Estimated by a model fitted to DFT

According to surrogate HSE06, Pt on C's site next to Ti on Si's site in 4H-SiC [P63mc] has a binding energy (positive if they attract) (Pt_C(+1) + Ti_Si(0) → Pt_C–Ti_Si(+1)) of 0.99 eV.

According to ML-HSE06, the Mg–Mn complex (Mg_Al–Mn_Al) in wurtzite AlN has a binding energy (positive if they attract) (between neutral defects) of 1.33 eV.

At the surrogate HSE06 level, the Mg–Li complex (Mg_Be–Liᵢ) in alpha-BeO shows a binding energy (positive if they attract) (Mg_Be(0) + Li_i(-1) → Mg_Be–Li_i(-1)) of 1.58 eV.

According to ML-predicted HSE06, the K–Se complex (K_Hf–Se_O) in monoclinic HfO₂ (remark: shallow levels aren't counted) has a transition level above valence band (-1/-3) of 2.86 eV.

According to ML-HSE06, the C–H complex (Cᵢ–Hᵢ) in α-quartz GeO₂ has a binding energy (positive if they attract) (C_i(+2) + H_i(+1) → C_i–H_i(+3)) of -0.91 eV.

At the ML-predicted HSE06 level, the Mg–Nb complex (Mg_Sc–Nb_Sc) in bixbyite Sc₂O₃ shows a binding energy (positive if they attract) (Mg_Sc(0) + Nb_Sc(+2) → Mg_Sc–Nb_Sc(+2)) of 0.18 eV.

At the surrogate HSE06 level, the Ta–N complex (Ta_Ga–Nᵢ) in wurtzite GaN shows a binding energy (positive if they attract) (Ta_Ga(+1) + N_i(0) → Ta_Ga–N_i(+1)) of 2.13 eV.

According to ML-HSE06, the Cu–N complex (Cu_Si–N_Si) in c-Si (remark: shallow levels aren't counted) has a transition level below conduction band (0/-1) of 0.59 eV.

At the surrogate HSE06 level, the Fe–N complex (Fe_Ga–Nᵢ) in β-Ga₂O₃ (remark: shallow levels aren't counted) shows a transition level below conduction band (0/-1) of 1.26 eV.

At the ML-predicted HSE06 level, P on Si's site next to interstitial Cu in α-quartz SiO2 [P3221] shows a binding energy (positive if they attract) (between neutral defects) of 3.88 eV.

According to ML-estimated HSE06, the Ge–N complex (Ge_In–Nᵢ) in cubic In₂O₃ has a binding energy (positive if they attract) (between neutral defects) of 1.25 eV.

According to estimated r²SCAN, interstitial Ni (Niᵢ) diffusion in monoclinic ZrO₂ (singly positive) has a migration barrier of 2.4 eV.

At the ML-HSE06 level, the Lu–P complex (Lu_La–P_La) in hexagonal La₂O₃ [P3̄m1, no. 164] shows a binding energy (positive if they attract) (Lu_La(0) + P_La(+2) → Lu_La–P_La(+2)) of 0.3 eV.

According to surrogate HSE06, the Al–Cl complex (Al_Mo–Cl_S) in 2H-MoS₂ [P6₃/mmc, no. 194] has a binding energy (positive if they attract) (Fermi level at the conduction band's bottom) of 1.15 eV.

At the surrogate HSE06 level, the C–Li complex (C_O–Li_Mg) in MgO [Fm3̄m, no. 225] (remark: shallow levels aren't counted) shows a transition level above valence band (+3/+1) of 2.2 eV.

At the surrogate HSE06 level, the Ca–vacancy complex (Ca_Zr–V_O) in HfZrO₄ [Pc, no. 7] (alloy with ordered site occupancy) shows a binding energy (positive if they attract) (between neutral defects) of 6.7 eV.

According to estimated HSE06, the Ga–Ge complex (Ga_Zn–Ge_Zn) in wurtzite ZnO [P6₃mc, no. 186] has a binding energy (positive if they attract) (Ga_Zn(+1) + Ge_Zn(+1) → Ga_Zn–Ge_Zn(+2)) of -0.53 eV.

At the surrogate HSE06 level, I on N's site next to interstitial O in beta-Si3N4 [P63/m] shows a binding energy (positive if they attract) (between neutral defects) of 5.55 eV.

According to ML-HSE06, the Ag–N complex (Ag_Cd–Nᵢ) in cubic CdTe has a binding energy (positive if they attract) (between neutral defects) of 0.83 eV.

At the ML-predicted HSE06 level, the B–Sn complex (B_In–Sn_Ga) in InGaZnO₄ [P2/m, no. 10] (alloy with ordered site occupancy) shows a binding energy (positive if they attract) (between neutral defects) of 0.24 eV.

According to surrogate HSE06, the Ga–Co complex (Ga_W–Coᵢ) in 2H-WSe₂ has a binding energy (positive if they attract) (Fermi level at the valence band's top) of 0.49 eV.

At the ML-predicted HSE06 level, the Nb–W complex (Nb_Ti–W_Ti) in anatase (TiO₂) (remark: shallow levels aren't counted) shows a transition level below conduction band (+2/+1) of 0.17 eV.

According to surrogate r²SCAN, interstitial Cr (Crᵢ) diffusion in rutile SnO₂ (doubly positive) has a migration barrier of 0.82 eV.

According to ML-predicted HSE06, the Sn–K complex (Sn_Si–Kᵢ) in zinc blende SiGe (alloy with ordered site occupancy) has a binding energy (positive if they attract) (between neutral defects) of 0.11 eV.